crystal & symmetry & system & method & E$_{form}$ [eV] \\
\hline
tetragonal V$_2$Co$_3$N$_5$O$_{20}$ & I4$_1$md & neutral vacancy on the O sublattice (v$_{O}$), at the O-rich extreme & ML-DFT-r2SCAN & 1.1 \\